Machine-learning estimates, not calculations

1. SiC, Cu_i^+2, 3C: ML-estimated r2SCAN hopping barrier for long-range diffusion 1.95 eV